Output of a DFT surrogate for materials that may not exist (not first-principles results):

With ML-r2SCAN+rVV10 with HSE06 band edges, we obtain for I-42d CuBS2(103) on Cmc21 Mg2PN3(100) a valence band step from Mg2PN3 to CuBS2 of -0.27 eV.
With ML-r2SCAN+rVV10 with HSE06 band edges, we obtain for the cubic ZnAl2O4(100)/orthorhombic RuP2(101) heterojunction a valence band step from RuP2 to ZnAl2O4 of -3.06 eV.